Within ML-r2SCAN, the a-Al₂O₃/HfMo interface, with 2 O/nm² at the interface (remark: a learned potential made the glass; this method failed a lab check) is found to have an effective work function of 3.79 eV.
the a-HfO₂/crystalline HfNbN₂ interface, with 4.5 O/nm² at the interface was studied in ML-r2SCAN (remark: a learned potential made the glass; this method failed a lab check), where its effective work function equals 4.42 eV.
Within ML-r2SCAN, the a-Al₂O₃/crystalline Au₃Zr interface (remark: a learned potential made the glass; this method failed a lab check) is found to have an effective work function of 4.36 eV.
the a-ZrO₂/crystalline Hf₃WC₄ interface, with 7 O/nm² at the interface was studied in ML-r2SCAN (remark: a learned potential made the glass; this method failed a lab check), where its effective work function equals 3.66 eV.